Rough figures, taken from calculations and perturbed at random

approximate HSE06 gives a zinc divacancy in zinc-blende ZnS [F-43m] (remark: v_Zn–v_Zn(+1) can rearrange into a lower defect; the host may rearrange around v_Zn–v_Zn(+1); v_Zn–v_Zn(0) can rearrange into a lower defect; v_Zn–v_Zn can rearrange into a lower defect) a charge-state transition level (+/0) referenced to the VBM of -0.04 eV.
approximate HSE06 gives As on N's site next to C on N's site in wurtzite GaN [P63mc] a pairing energy (positive means attraction) for (As_N–C_N)^••• from As_N^• + C_N^• + h⁺ of 1.35 eV.
approximate HSE06 predicts that a substitutional C atom adjacent to a substitutional C atom in diamond-cubic germanium [Fd-3m] has a charge-state transition level (2-/3-) referenced to the VBM of 1.19 eV.
approximate HSE06 predicts that interstitial O adjacent to P replacing Si in beta-silicon nitride has a charge-state transition level (+/0) under the CBM of 4.67 eV.
approximate r2SCAN gives Be migration by the interstitial mechanism in SnO [P4/nmm] (tetragonal, charge +2) an Em in the (0 0 1) plane of 0.86 eV.
approximate r2SCAN gives Mn_i diffusion in zinc-blende boron nitride (charge state 0, unpaired electrons: 1) (remark: If the spin changes on the way, to 3 unpaired electrons, the barrier in r2SCAN could be as low as 1.60 eV; If the spin changes on the way, to 3 unpaired electrons, the barrier in HSE06 could be as low as 1.38 eV) a 3D migration barrier of 1.9 eV.
approximate HSE06 gives Ti replacing Hf adjacent to Sc replacing Hf in monoclinic HfZrO4 (HZO) [Pc] (atomically ordered alloy) a pairing energy (positive means attraction) for (Sc_Hf–Ti_Hf)′′′ from Sc_Hf′ + Ti_Hf′′ of -0.18 eV.
approximate HSE06 gives S_i diffusion in rutile germania (charge state 0) a migration barrier Em in the [0 0 1] direction of 1.08 eV.
approximate HSE06 predicts that P replacing Te adjacent to Na replacing Cd in zinc-blende cadmium telluride (remark: the host may rearrange around Na_Cd–P_Te(0); a lower state of Na_Cd–P_Te(0) may be missing) has a charge-state transition level (0/-) referenced to the VBM of 1.14 eV.
approximate HSE06 gives Cl on C's site next to interstitial F in 4H-SiC [P63mc] a charge-state transition level (0/-) referenced to the VBM of 3.2 eV.
approximate HSE06 predicts that diffusion of O-site Cl via O vacancies in θ-aluminum oxide (charge state +1) (remark: At the highest saddle the closed shell isn't the lowest electronic state) has a migration barrier Em in the [0 1 0] direction of 4.86 eV.
approximate HSE06 gives interstitial H adjacent to N replacing O in monoclinic gallium(III) oxide a charge-state transition level (3+/2+) under the CBM of 3.24 eV.
approximate HSE06 predicts that Al on Hf's site next to In on Hf's site in monoclinic HfO2 [P21/c] (remark: the host may rearrange around Al_Hf–In_Hf(0)) has a pairing energy (positive means attraction) for neutral defects of 2.06 eV.
approximate HSE06 predicts that O replacing N adjacent to Ge replacing Al in w-aluminum nitride has a pairing energy (positive means attraction) for neutral defects of 3.04 eV.
approximate HSE06 gives N on O's site next to Sb on Sn's site in rutile SnO2 [P42/mnm] a charge-state transition level (+/0) referenced to the VBM of 2.09 eV.
approximate HSE06 predicts that O on P's site next to Zn on Ga's site in zinc-blende GaP [F-43m] has a pairing energy (positive means attraction) for neutral defects of 2.46 eV.
approximate r2SCAN gives diffusion of Rh-site Ag via Rh vacancies in fcc rhodium metal a 3D migration barrier of 1.97 eV.
approximate r2SCAN gives P_i diffusion in wurtzite beryllia (charge state -1) a 3D migration barrier of 1.13 eV.
approximate HSE06 gives a missing Y atom adjacent to F replacing O in bixbyite yttria (remark: the host may rearrange around F_O–v_Y(+1)) a charge-state transition level (+/2-) referenced to the VBM of 1.92 eV.
approximate HSE06 predicts that Mo_i diffusion in zinc-blende aluminum arsenide (charge state 0) (remark: At the highest saddle the closed shell isn't the lowest electronic state; If the spin changes on the way, to 4 unpaired electrons, the barrier in r2SCAN could be as low as 2.25 eV; If the spin changes on the way, to 4 unpaired electrons, the barrier in HSE06 could be as low as 2.22 eV; If the spin changes on the way, to 2 unpaired electrons, the barrier in r2SCAN in the smaller cell could be as low as 2.72 eV) has a 3D migration barrier of 3.53 eV.
approximate HSE06 predicts that Mg replacing Ti adjacent to Mg replacing Ti in anatase titania [I41/amd] has a pairing energy (positive means attraction) for Fermi energy at the conduction band edge of 0 eV.
approximate HSE06 predicts that interstitial H adjacent to interstitial F in low quartz (silicon dioxide) (remark: F_i can rearrange into a lower defect) has a pairing energy (positive means attraction) for neutral defects of 5.81 eV.
approximate HSE06 predicts that Hf replacing Zr adjacent to Ca replacing Zr in baddeleyite (zirconium dioxide) (remark: the host may rearrange around Ca_Zr–Hf_Zr(0)) has a charge-state transition level (0/2-) referenced to the VBM of 1.54 eV.
approximate HSE06 predicts that Zn replacing In adjacent to Cd replacing In in zinc-blende indium(III) phosphide [F-43m] has a pairing energy (positive means attraction) for Fermi energy at the conduction band edge of -0.25 eV.
approximate HSE06 gives La on Hf's site next to Ti on Hf's site in HfSiO4 [I41/amd] a pairing energy (positive means attraction) for (La_Hf–Ti_Hf)^• from La_Hf^• + Ti_Hf^× of 0.27 eV.
approximate HSE06 gives Cl_i diffusion in fluorite-type calcium fluoride (charge state -1) (remark: In r2SCAN a form with the displaced host atom further from the guest, or the host further rearranged, lies up to 0.5 eV below the lowest compact form; The lowest form's or the saddle's largest moves, in the smaller cell and then in HSE06, add up to over 0.8 Å, so HSE06's value is less sure) a 3D migration barrier of 0.86 eV.
approximate HSE06 gives a missing O atom adjacent to La replacing Sr in tetragonal STO (remark: sensitive to the host's soft mode; the perfect host can distort, which the reference lacks) a pairing energy (positive means attraction) for Fermi energy at mid-gap of -0.02 eV.
approximate r2SCAN predicts that diffusion of Pt-site Ti via Pt vacancies in fcc platinum (remark: The lowest form has the vacancy as far from the guest as the definition allows, so they may repel, and be kept together only by the definition) has a 3D migration barrier of 1.46 eV.
approximate HSE06 predicts that Mo replacing W adjacent to C replacing S in 2H-tungsten disulphide [P63/mmc] has a pairing energy (positive means attraction) for (C_S–Mo_W)^× from C_S^× + Mo_W^× of 0.32 eV.
approximate HSE06 predicts that O vacancy in wurtzite ZnO [P63mc] has a charge-state transition level (2+/0) referenced to the VBM of 1.85 eV.
approximate HSE06 gives As_i diffusion in bixbyite indium(III) oxide (charge state +5) (remark: r2SCAN's barrier changed by -0.31 eV from the smaller supercell to the larger, so it may not be converged in the cell's size; In r2SCAN a form with the displaced host atom further from the guest, or the host further rearranged, lies up to 0.2 eV below the lowest compact form) a 3D migration barrier of 0.41 eV.
approximate HSE06 predicts that Mg on Al's site next to N on O's site in rhombohedral LaAlO3 [R-3c] has a pairing energy (positive means attraction) for (Mg_Al–N_O)^•••• from Mg_Al^× + N_O^•••• of 1 eV.